Compound	Space group	Case	Functional	Remark	Result
Cr1 La1 S3	P2_1/m	-	ML-r2SCAN	-	energy of formation -1.75 eV per atom
Sr4PS2Br	I4/mmm	-	ML-r2SCAN+rVV10	-	hole mass 0.72 m_e
langasite-type Sr3Al3TaSi2O14	-	-	ML-r2SCAN	without LO-TO splitting	top optical phonon 1022 cm⁻¹
CuGa4As3Se2	I-4m2	temperature: 300	ML-r2SCAN	-	mean lattice thermal conductivity with one isotope of each element at 300 K by the Boltzmann equation in r2SCAN 11.8 W/(m K)
a-SiO2-Al2O3-MgO (molar ratio 86.3:5.3:8.4)	-	-	ML-r2SCAN	a learned potential made the glass	static dielectric constant 4.43
B4 Cr1 Zr1	Pbam	-	ML-r2SCAN	-	energy of formation -0.71 eV per atom
PtZrO4	Pnma	-	ML-r2SCAN	-	energy of formation -2.10 eV per atom
Al0.625Ga0.375As/GaP interface, pseudomorphic on GaAs(001)	-	-	ML-HSE06 + spin-orbit coupling	this method failed a lab check	electron barrier from the first layer into the second -0.27 eV
K1 Na1 O6 Ta2	P4/mmm	-	ML-HSE06	-	predicted band gap 3.66 eV
Al2 As4 Nb1 O7 S4	P-1	-	ML-HSE06	-	predicted band gap 1.58 eV
amorphous Si0.6Hf0.4O1.71N0.19 on top of 1L MoS2	-	-	ML-r2SCAN with hybrid band edges	a learned potential made the glass; this method failed a lab check	electron barrier 2.49 eV
Mg0.25Zn0.75O/In0.0625Al0.3125Ga0.625N interface, pseudomorphic on GaN(0001)	-	-	ML-HSE06 + spin-orbit coupling	this method failed a lab check	hole barrier from the first layer into the second 0.02 eV
Ag2 Pb1 Se4 Zn1	I-4	Cl-for-Se substitution, under the most favorable growth conditions for the defect	ML-r2SCAN with HSE06 band edges	further charges may be stable	formation energy with Fermi level in mid gap 0.54 eV
Ac3 O6 Rh1	P-3	300 K	ML-r2SCAN	-	isotopically pure lattice thermal conductivity 3.8 W/(m K)
NaTa0.25Sb0.75O3/SrSnO3 interface, pseudomorphic on SrHfO3(001)	-	-	an ML model of a dielectric-dependent hybrid + spin-orbit coupling	this method failed a lab check	electron barrier from the first layer into the second 0.58 eV
La2 O9 S2	C2	neutral S vacancy, S-rich	ML-r2SCAN+rVV10	-	defect formation energy 8.70 eV